Surrogate-model predictions for known or invented materials.

- calcium zirconium sulfide (Ca3Zr2S7) (Cmc21): ML-r2SCAN meta-GGA (remark: without LO-TO splitting) highest-frequency Γ mode without LO–TO splitting 385 cm⁻¹
- B7CFr (P42/nmc): ML-r2SCAN meta-GGA (remark: without LO-TO splitting) highest-frequency Γ mode without LO–TO splitting 1337 cm⁻¹